Task: estimate the ML-DFT (r2SCAN) result for Mg4Zn2In3 in C2/m.
Answer: volume 21 Å³/atom

Q: What does ML-r2SCAN shifted to the HSE06 gap give for La3TiO4Br5 in Pnma?
A: The refractive index at long wavelengths is 2.0.

Task: estimate the ML-DFT (r2SCAN) result for La2AgGaS5 in Cmc2_1.
Answer: elastic constant (C12) 45 GPa

Q: What does ML-DFT (r2SCAN) give for Mg2Ni2Ga in R3c?
A: The sunlight absorbed by an opaque piece is 36 %.

Task: estimate the ML-DFT (r2SCAN) result for Pd2GaSn in P2_1/m.
Answer: lowest plasmon 14 eV

Q: What does ML-DFT (r2SCAN) give for SrAlSnN3 in I-42d?
A: The reflectance below the gap is 0.16.

Q: What does ML-DFT (r2SCAN) give for FeNi2Zn2 in C2/m?
A: The resistivity times mean free path along worst axis is 13 ×10⁻¹⁶ Ω m².

Task: estimate the ML-r2SCAN+rVV10 result for (NH4)2PS3F in Pna2_1.
Answer: hole density of states mass 6 m_e